Properties predicted by machine learning for real and hypothetical materials (not first-principles results):

Li3BiSe2Cl2 [P-4m2], (114) surface by ML-r2SCAN+rVV10 => ionization potential 5.54 eV